## LiHg2AlTe4 (space group P2221), temperature: 300
ML-DFT-r2SCAN results
average lattice thermal conductivity κ_L at room temperature without isotope scattering (Boltzmann transport equation, r2SCAN): 0.57 W/m·K

## PdZr3O9 (space group P-1), at 300 K
ML-DFT-r2SCAN results
isotopically pure κ_ph: 5.4 W/m·K

## orthorhombic Mg2BaS3 (space group Immm)
ML-DFT-r2SCAN results
average lattice thermal conductivity κ_L at room temperature without isotope scattering (Boltzmann transport equation, r2SCAN): 3.5 W/m·K

## monoclinic GaIn7Se12 (space group C2/c), calculated at 300 K
ML-DFT-r2SCAN results
isotopically pure κ_ph: 0.79 W/m·K

## Cs2Al2Sb2O7 (space group P-3m1)
ML-DFT-r2SCAN results
average lattice thermal conductivity κ_L at room temperature without isotope scattering (Boltzmann transport equation, r2SCAN): 2.59 W/m·K

## monoclinic WCa2Ag3O6 (space group C2/m), calculated at 300 K
ML-r2SCAN+U results
isotopically pure κ_ph: 6.0 W/m·K

## Sm2O2(CN2) (space group P-3m1)
ML-DFT-r2SCAN results
average lattice thermal conductivity κ_L at room temperature without isotope scattering (Boltzmann transport equation, r2SCAN): 9.1 W/m·K

## Sr3HfTiGeO9 (space group P3m1), temperature: 300
ML-DFT-r2SCAN results
average lattice thermal conductivity κ_L at room temperature without isotope scattering (Boltzmann transport equation, r2SCAN): 4.0 W/m·K

## K2SrO2 (space group Immm)
ML-DFT-r2SCAN results
average lattice thermal conductivity κ_L at room temperature without isotope scattering (Boltzmann transport equation, r2SCAN): 3.6 W/m·K

## tetragonal Sn2MgBeAs4 (space group I-4)
ML-DFT-r2SCAN results
average lattice thermal conductivity κ_L at room temperature without isotope scattering (Boltzmann transport equation, r2SCAN): 16.8 W/m·K

## orthorhombic BeRuSi (space group Fdd2), temperature: 300
ML-DFT-r2SCAN results
average lattice thermal conductivity κ_L at room temperature without isotope scattering (Boltzmann transport equation, r2SCAN): 26.3 W/m·K

## orthorhombic Na4Rb4Te3Se (space group Pnma)
ML-DFT-r2SCAN results
average lattice thermal conductivity κ_L at room temperature without isotope scattering (Boltzmann transport equation, r2SCAN): 0.68 W/m·K